Surrogate-model predictions

| formula | functional | remark | ideal work of separation [J/m^2] |
|---|---|---|---|
| tetragonal La2BiO2(101)/trigonal SrMg2As2(0001) junction | estimated r2SCAN+rVV10 | this method failed a lab check: work of separation | 1 |